A fitted model's guesses for possibly hypothetical materials

Within ML-r2SCAN, Zr3Ag2In [Cmmm] is found to have a transverse wave speed cT of 2.05 km/s. Within ML-r2SCAN, silver germanide (Ag2Ge) [P21/c] is found to have a transverse wave speed cT of 1.50 km/s. the Y-Mg-Zn-In compound Y2Mg3Zn4In9 [I41/a] was studied in ML-r2SCAN, where its transverse wave speed cT equals 1.80 km/s. Ca3Tl2Te8Pb4 [R-3m] was studied in ML-r2SCAN+rVV10, where its transverse wave speed cT equals 1.73 km/s. ZrNbCuPdRh12 [P-3] was studied in ML-r2SCAN, where its transverse wave speed cT equals 3.08 km/s. Within ML-r2SCAN, the Y-Rh-Cu compound Y2Rh2Cu [Immm] is found to have a transverse wave speed cT of 2.02 km/s. Y2CrIr5B2 [P4/mbm] was studied in ML-r2SCAN, where its transverse wave speed cT equals 2.65 km/s. the Nb-Ni-Ir compound Nb6NiIr [Pm-3] was studied in ML-r2SCAN, where its transverse wave speed cT equals 3.05 km/s. Within ML-r2SCAN, Fr3Rb6Cu2AuO6 [Pnma] is found to have a transverse wave speed cT of 1.36 km/s. Within ML-r2SCAN, zirconium manganese germanide (ZrMn6Ge6) [P6/mmm] is found to have a transverse wave speed cT of 3.67 km/s. the Ba-Li-Au-In compound BaLiAu4In2 [Cmcm] was studied in ML-r2SCAN, where its transverse wave speed cT equals 1.32 km/s. Within ML-r2SCAN+rVV10, Mn2InTe2Mg [Cc] is found to have a transverse wave speed cT of 1.58 km/s. the Ca-La-Pt-Ag compound CaLaPtAg [Amm2] was studied in ML-r2SCAN, where its transverse wave speed cT equals 1.69 km/s. zirconium nickel germanide (ZrNiGe) [P-62m] was studied in ML-r2SCAN, where its transverse wave speed cT equals 3.26 km/s. the V-Au-Rh compound V2AuRh [P4mm] was studied in ML-r2SCAN, where its transverse wave speed cT equals 2.35 km/s. Within ML-r2SCAN+rVV10, rubidium samarium beryllium telluride (RbSmBeTe3) [Cmcm] is found to have a transverse wave speed cT of 1.56 km/s.